Surrogate-model predictions

Task: estimate the ML-r2SCAN+rVV10 result for Pm-3m ThTe(110) on P-3m1 MgCl2(0001) (remark: this method failed a lab check: work of separation).
Answer: W_sep 0.32 J m⁻²

Q: What does ML-r2SCAN+rVV10 give for LaYO3(001) on top of KHoS2(10-14)?
A: The W_sep is 1.05 J m⁻².

Q: What does ML-r2SCAN+rVV10 give for Co2MnSn(100) on top of CrN(100) (remark: this method failed a lab check: work of separation)?
A: The W_sep is 3.53 J m⁻².

Task: estimate the ML-r2SCAN+rVV10 result for I-42d ZnSnP2(110) on P63/mmc CuScO2(11-20).
Answer: W_sep 0.92 J m⁻²